Estimates from a network trained on simulations for real and hypothetical materials (not first-principles results).

[ML-r²SCAN+U] LiFe3Mo2O8 [C2/m]: ΔH_f = -1.9 eV atom⁻¹
[ML-r2SCAN meta-GGA] Pd4PbSb3 [P-6m2]: Drude plasma energy ħΩ_p = 5.5 eV
[ML-r2SCAN meta-GGA] amorphous Si76Ba20P4 oxide (remark: a learned potential made the glass): dielectric constant κ (static) = 6.3
[ML-HSE06 hybrid DFT] GdSc3S6 [P21/m]: high-frequency dielectric constant = 7.0